ML-r²SCAN+rVV10 predicts that amorphous Hf27P7Se66 (at.%) (remark: a learned potential made the glass) has a Young's modulus of 37.5 GPa.
ML-r²SCAN+rVV10 gives amorphous P5Te34Se61 (remark: a learned potential made the glass) a Young's modulus of 15.3 GPa.
ML-r²SCAN+rVV10 gives amorphous (SnO2)0.473(ZrO2)0.22(ZnO)0.209(In2O3)0.099 (remark: a learned potential made the glass) a Young's modulus of 121 GPa.
ML-r²SCAN+rVV10 gives amorphous Al6Ge14S80 (at.%) (remark: a learned potential made the glass) a Young's modulus of 12.9 GPa.
ML-r²SCAN+rVV10 predicts that amorphous Si95H5 at 2.455 g/cm³ (remark: a learned potential made the glass) has a Young's modulus of 120 GPa.
ML-r²SCAN+rVV10 gives amorphous Mo60Se40 oxide (remark: a learned potential made the glass) a Young's modulus of 39.7 GPa.
ML-r²SCAN+rVV10 predicts that amorphous (TeO2)0.72(ZrO2)0.204(Nb2O5)0.075 (remark: a learned potential made the glass) has a Young's modulus of 56 GPa.
ML-r²SCAN+rVV10 gives amorphous GeO2–HfO2 (89 mol% GeO2, 11 mol% HfO2) (remark: a learned potential made the glass) a Young's modulus of 50.1 GPa.
ML-r²SCAN+rVV10 predicts that amorphous Si0.77Al0.09B0.08Y0.06O1.37N0.34 (remark: a learned potential made the glass) has a Young's modulus of 94 GPa.
ML-r²SCAN+rVV10 gives amorphous Mg47Si44Ca9 oxynitride with 31% N (remark: a learned potential made the glass) a Young's modulus of 126 GPa.
ML-DFT-r2SCAN gives Nb62Co28B10 glass (at.%) (remark: a learned potential made the glass; the modulus is about 15% above a fully relaxed glass's) a Young's modulus of 139 GPa.
ML-r²SCAN+rVV10 predicts that amorphous (Ga2O3)0.422(La2O3)0.302(TiO2)0.276 (remark: a learned potential made the glass) has a Young's modulus of 91 GPa.
ML-r²SCAN+rVV10 gives amorphous Ge51As12Te37 (at.%) (remark: a learned potential made the glass) a Young's modulus of 35.0 GPa.
ML-r²SCAN+rVV10 gives amorphous Zn0.81La0.19O0.98N0.07 (remark: a learned potential made the glass) a Young's modulus of 83 GPa.
ML-r²SCAN+rVV10 predicts that amorphous La53P47 oxide (remark: a learned potential made the glass) has a Young's modulus of 64 GPa.
ML-DFT-r2SCAN predicts that Mo56Al21B23 glass (at.%) (remark: a learned potential made the glass; the modulus is about 15% above a fully relaxed glass's) has a Young's modulus of 208 GPa.
ML-r²SCAN+rVV10 predicts that amorphous (ZrO2)0.824(Nb2O5)0.176 (remark: a learned potential made the glass) has a Young's modulus of 121 GPa.
ML-r²SCAN+rVV10 gives amorphous Ge8Si28Te51S13 (at.%) (remark: a learned potential made the glass) a Young's modulus of 17.3 GPa.
ML-r²SCAN+rVV10 predicts that amorphous As53Te26S21 (remark: a learned potential made the glass) has a Young's modulus of 19.3 GPa.
ML-DFT-r2SCAN predicts that Co78Si9B13 glass (at.%) (remark: a learned potential made the glass; the modulus is about 15% above a fully relaxed glass's) has a Young's modulus of 171 GPa.
ML-r²SCAN+rVV10 predicts that amorphous S71Sn19Cr10 oxide (remark: a learned potential made the glass) has a Young's modulus of 50.8 GPa.
ML-r²SCAN+rVV10 gives amorphous H79C21 (1.752 g/cc) (remark: a learned potential made the glass) a Young's modulus of 70 GPa.
ML-r²SCAN+rVV10 gives amorphous Te61Ca26Si13 oxide (remark: a learned potential made the glass) a Young's modulus of 47.0 GPa.
ML-r²SCAN+rVV10 predicts that amorphous (MgO)0.51(SiO2)0.49 (remark: a learned potential made the glass) has a Young's modulus of 97 GPa.